IrRuSr2O6 (C2/m, No. 12), neutral iridium vacancy (VIr), Ir-rich
functional: ML-r²SCAN
formation energy before relaxation: 4.5 eV